Machine-learning estimates, not calculations

* wurtzite ZnO, interstitial Fe next to interstitial Na: estimated HSE06 (remark: shallow levels aren't counted) distance of the +3/+2 level below the conduction band 1.66 eV
* α-quartz GeO2, Se substituting for O with one Cu atom in place of a host Ge atom as its nearest neighbour: surrogate HSE06 (remark: shallow levels aren't counted) energy of the -2/-3 transition below the conduction band bottom 0.87 eV